Rough figures, taken from calculations and perturbed at random

{"compound": "diamond cubic Si", "space_group": "Fd-3m", "system": "Sn on Si's site next to Zn on Si's site", "method": "approximate HSE06", "binding energy (positive if they attract) (Sn_Si(0) + Zn_Si(0) → Sn_Si–Zn_Si(0)) [eV]": 0.74}
{"compound": "m-ZrO2", "system": "substitutional nitrogen on the oxygen sublattice next to a vacancy on the oxygen site", "method": "approximate HSE06", "transition level above valence band (+1/0) [eV]": 4.43}
{"compound": "CaF2", "space_group": "Fm-3m", "system": "Au migration by the interstitial mechanism, fluorite-type, charge -1", "method": "approximate r2SCAN", "remark": "In r2SCAN a form with the displaced host atom further from the guest, or the host further rearranged, lies up to 0.6 eV below the lowest compact form; The lowest form's or the saddle's largest moves, in the smaller cell and then in HSE06, add up to over 0.8 Å, so HSE06's value is less sure", "migration barrier (within the (1 1 1) plane) [eV]": 0.38}
{"compound": "ZnS", "space_group": "F-43m", "system": "+3 state of Al in interstitial configuration, zinc-blende", "method": "approximate r2SCAN", "remark": "In r2SCAN a form with the displaced host atom further from the guest, or the host further rearranged, lies up to 0.3 eV below the lowest compact form", "migration energy (in all three dimensions) [eV]": 1.62}
{"compound": "alpha-quartz SiO2", "system": "Ge substituting for Si with one Ga atom in place of a host Si atom as its nearest neighbour", "method": "approximate HSE06", "pair binding energy (Ga_Si(-1) + Ge_Si(0) → Ga_Si–Ge_Si(-1)) [eV]": 0.37}
{"compound": "Y3Al5O12", "system": "Co in interstitial configuration in charge state 0, garnet, unpaired electrons: 1", "method": "approximate HSE06", "hopping barrier for long-range diffusion (in all three dimensions) [eV]": 0.27}
{"compound": "o-HfO2", "space_group": "Pca21", "system": "Ta_Hf substitutional defect with Zr at a site normally held by Hf as its nearest neighbour", "method": "approximate HSE06", "remark": "some electrons of Ta_Hf–Zr_Hf(-5) may be the host's own; Ta_Hf–Zr_Hf(-5) may not be converged; some electrons of Ta_Hf(-4) may be the host's own", "binding energy of the pair in charge state -5 [eV]": 0.46}
{"compound": "tetragonal SrTiO3", "system": "nearest-neighbour configuration of substitutional Na on the Sr site and La on the Sr sublattice", "method": "approximate HSE06", "remark": "sensitive to the host's soft mode; the perfect host can distort, which the reference lacks", "Fermi-level-dependent binding energy at the conduction band's bottom [eV]": -0.07}
{"compound": "wurtzite ZnO", "space_group": "P63mc", "system": "Si replacing a Zn atom paired with Sn at a Zn site", "method": "approximate HSE06", "remark": "Si_Zn–Sn_Zn(+4) may not be converged", "transition level for +4/+2 relative to the VBM [eV]": 1.67}
{"compound": "beta-Si3N4", "system": "O at a site normally held by N with the P_Si substitutional defect as its nearest neighbour", "method": "approximate HSE06", "remark": "the host may rearrange around O_N(-1)", "binding energy (positive if they attract) (O_N(-1) + P_Si(+1) → O_N–P_Si(0)) [eV]": 3.15}
{"compound": "wurtzite AlN", "system": "single Hf atom replacing Al and the N monovacancy side by side", "method": "approximate HSE06", "energy lowering upon pairing, Hf_Al(+1) + v_N(+2) → Hf_Al–v_N(+3) [eV]": -0.48}
{"compound": "MgO", "space_group": "Fm-3m", "system": "Sn migration by the interstitial mechanism, rock-salt, charge +4", "method": "approximate r2SCAN", "migration barrier (in all three dimensions) [eV]": 3.87}
{"compound": "C", "system": "Te on C moving with a neighbouring V_C in charge state 0, diamond-cubic", "method": "approximate r2SCAN", "remark": "r2SCAN's barrier changed by -0.51 eV from the smaller supercell to the larger, so it may not be converged in the cell's size", "activation energy for migration (in all three dimensions) [eV]": 10.73}
{"compound": "wurtzite GaN", "system": "nearest-neighbor pair of an extra, interstitial hydrogen atom and an aluminum atom occupying a gallium site", "method": "approximate HSE06", "complex binding energy with E_F at mid-gap [eV]": -0.22}
{"compound": "SiGe, ordered as zinc blende (the real alloy is random)", "system": "P_Si substitutional defect and a single H interstitial on neighbouring sites", "method": "approximate HSE06", "remark": "P_Si–H_i(+2) can rearrange into a lower defect", "energy of the +2/0 transition above the valence band top [eV]": -0.17}
{"compound": "orthorhombic Si2N2O", "system": "Al_Si substitutional defect with one Al atom in place of a host Si atom as its nearest neighbour", "method": "approximate HSE06", "binding energy (positive if they attract) (Al_Si(-1) + Al_Si(0) → Al_Si–Al_Si(-1)) [eV]": 0.23}
{"compound": "4H-SiC", "system": "Cl on the C sublattice in the first coordination shell of the Si_C substitutional defect", "method": "approximate HSE06", "transition level above valence band (+1/0) [eV]": 2.09}
{"compound": "InGaZnO4", "space_group": "P2/m", "system": "aluminum atom occupying a gallium site paired with nitrogen substituting for oxygen, an ordered alloy", "method": "approximate HSE06", "equilibrium binding energy at mid-gap [eV]": -0.24}
{"compound": "rutile SnO2", "space_group": "P42/mnm", "system": "interstitial vanadium diffusion, triply positive, unpaired electrons: 2", "method": "approximate DFT-r2SCAN", "migration barrier (along [0 0 1]) [eV]": 1.27}
{"compound": "theta-Al2O3", "space_group": "C2/m", "system": "complex of F at an O site and F on the O site", "method": "approximate HSE06", "reaction energy gain for F_O(-1) + F_O(-1) → F_O–F_O(-2) [eV]": 0.73}
{"compound": "zircon-type HfSiO4", "system": "yttrium in place of one hafnium atom beside silicon on the hafnium site", "method": "approximate HSE06", "remark": "the host may rearrange around Si_Hf–Y_Hf(+1)", "E(+1/0) − E_VBM [eV]": 0.87}
{"compound": "β-Ga2O3", "system": "Fe-on-Ga substitution paired with the Zn-on-Ga substitution at nearest-neighbour distance", "method": "approximate HSE06", "binding energy (positive if they attract) (Fe_Ga(+1) + Zn_Ga(+1) → Fe_Ga–Zn_Ga(+2)) [eV]": 0.1}
{"compound": "cubic BAs", "space_group": "F-43m", "system": "As on B's site next to Be on B's site", "method": "approximate HSE06", "energy of the 0/-1 transition below the conduction band bottom [eV]": 0.3}
{"compound": "Ge-I", "system": "one Li atom in an interstitial position directly beside C substituting for Ge", "method": "approximate HSE06", "binding energy in the neutral charge state [eV]": -0.17}
{"compound": "zinc-blende GaAs", "system": "single Si atom replacing Ga and a single S atom replacing As on neighbouring sites", "method": "approximate HSE06", "Fermi-level-dependent binding energy at the valence band's top [eV]": -0.66}
{"compound": "rhombohedral LaAlO3", "space_group": "R-3c", "system": "Hf at a site normally held by Al immediately neighbouring the O monovacancy", "method": "approximate HSE06", "binding energy associated with Hf_Al(+1) + v_O(0) + e⁻ → Hf_Al–v_O(0) [eV]": 0.3}
{"compound": "anatase TiO2", "system": "Nb on Ti's site next to a vacancy of Ti", "method": "approximate HSE06", "remark": "the host may rearrange around Nb_Ti–v_Ti(+2); the host may rearrange around Nb_Ti–v_Ti(+1)", "transition level above valence band (+2/+1) [eV]": 0.73}
{"compound": "bulk 2H-MoS2", "system": "Nb on the Mo site next to O on the S site", "method": "approximate HSE06", "binding energy for all-neutral constituents [eV]": 0.85}
{"compound": "zinc-blende AlAs", "space_group": "F-43m", "system": "Te_As-V_Al pair", "method": "approximate HSE06", "location of ε(0/-1) above the valence band edge [eV]": 0.27}
{"compound": "hexagonal BN", "system": "O_N substitution", "method": "approximate HSE06", "E_C − ε(+1/0) [eV]": 1.06}
{"compound": "HfZrO4", "space_group": "Pc", "system": "1NN complex of one La atom in place of a host Hf atom with Sc substituting for Hf, an ordered alloy", "method": "approximate HSE06", "remark": "the host may rearrange around La_Hf–Sc_Hf(+1); the host may rearrange around La_Hf(+1)", "energy released by the reaction La_Hf(+1) + Sc_Hf(0) → La_Hf–Sc_Hf(+1) [eV]": 1.01}